Ag2CdGeS2Se2(0 1 0) surface (space group #31) by ML-r2SCAN -> ionization potential 5.54 eV
As2Mn2Zn (space group #137) by ML-r²SCANh -> estimated energy band gap 1.04 eV